# Properties predicted by machine learning for real and hypothetical materials

When a-Si$_{0.57}$Al$_{0.27}$Ta$_{0.16}$O$_{1.945}$ is calculated with ML-HSE06 (remark: a learned potential made the glass), the estimated band gap including tail states is 5.0 eV.
We ran ML-r2SCAN on BaLa$_{2}$Se$_{2}$F$_{4}$ in #139 (remark: without LO-TO splitting) and found that its highest-frequency Γ mode without LO–TO splitting is 328 cm^-1.
We ran ML-r2SCAN+rVV10 with HSE06 band edges on a hexagonal molybdenum mononitride (10$\bar{1}$0) contact to monoclinic vanadium pentoxide (001) (remark: this method failed a lab check) and found that its electron Schottky barrier is 0.3 eV.
When SrCaMg2VMoF12 in Cccm is calculated with ML-r2SCAN+U, the hole effective mass is 38 m₀.
When amorphous silicon tantalum strontium oxynitride (Ta/(Si+Ta+Sr) = 0.34, Sr/(Si+Ta+Sr) = 0.15, N/(N+O) = 0.42) is calculated with ML-r2SCAN+rVV10 (remark: a learned potential made the glass), the formation energy per atom (E$_{form}$) is -2.2 eV/atom.
When a dilute Sn solute in Pd in Fm-3m is calculated with ML-r2SCAN, the enthalpy of dissolution of the solute from its elemental form is -2.0 eV.
We ran ML-r2SCAN+rVV10 on bilayer ReSeS (remark: this method failed a lab check) and found that its work of separation is 0.33 J/m².
We ran an ML model of a learned potential on amorphous Al40Mg36Si24 oxide and found that its mass per unit volume is 2.7 g/cm^3.
When YVON$_{2}$ in #1 is calculated with ML-r2SCAN, the electron band mass is 1.4 m₀.
We ran ML-r2SCAN on an amorphous SiO$_{2}$–HfO$_{2}$ dielectric stack incorporating a layer of Dy–Ce–O with cation fractions of 75% Dy and 25% Ce (remark: a learned potential made the glass; this method failed a lab check; the HfO2 is largely crystalline) and found that its ΔV$_{th}$ is -0.44 V.
We ran ML-r2SCAN on dilute-limit Ru incorporation in lutecium (Lu) in #225 and found that its enthalpy of dissolution of the solute from its elemental form is -0.2 eV.
We ran ML-r2SCAN+rVV10 with HSE06 band edges on a hexagonal cadmium sulfide (11$\bar{2}$0)/cubic lithium bromide (110) junction, fit 2 and found that its ΔE$_{v}$ (CdS relative to LiBr) is 0.8 eV.
We ran ML-r2SCAN on Pr2CoC in Cmcm and found that its bulk modulus B is 66 GPa.
When SrCo$_{3}$SnPd$_{3}$F$_{16}$ in #5 is calculated with ML-r2SCAN, the G is 19 GPa.
We ran ML-r2SCAN+rVV10 on a-Si$_{0.46}$B$_{0.32}$Al$_{0.22}$O$_{1.73}$ (remark: a learned potential made the glass) and found that its density (d) is 2.2 g/cm^3.
We ran an ML model of the study of adsorption in HSE06 (starting from r2SCAN's structures) on CaCuIn$_{2}$(010) in #63 and found that its energy of adsorption of OH from the Heyd–Scuseria–Ernzerhof (HSE06) functional is -1.4 eV.
When silver(I) dicyanamide (AgC$_{2}$N$_{3}$) in #11 is calculated with ML-r2SCAN+rVV10, the ΔH$_{f}$ is 0.3 eV/atom.
We ran ML-r2SCAN on Zr$_{2}$PdPtZn$_{2}$As$_{2}$ in #115 and found that its bulk modulus B is 134 GPa.
We ran ML-r2SCAN on Rb2KPdF6 in I4/m and found that its static k value is 6.5.
We ran an ML model of the study of a defect (r2SCAN+rVV10, against HSE06's band edges) on the H$_{\mathrm{i}}$ defect in CuZnAlTe$_{3}$ in #8 (remark: further charges may be stable) and found that its mid-gap defect formation energy in the most favourable chemical-potential limit is 1.2 eV.
We ran ML-r2SCAN+rVV10 with HSE06 band edges on ruthenium(0001)/YLF(112) (scheelite structure) and found that its electron Schottky barrier is 4.2 eV.
When the (310) facet of iron(III) oxyhydroxide (FeO(OH)) in #36 is calculated with ML-r2SCAN+rVV10, the valence band maximum below the vacuum level is 5.8 eV.
We ran ML-r2SCAN on Y$_{2}$Nb$_{3}$Ge$_{4}$ in #14 and found that its bulk modulus B is 137 GPa.
We ran ML-r2SCAN and r2SCAN+rVV10 on AlNO$_{4}$ in #5 and found that its static k value is 3.7.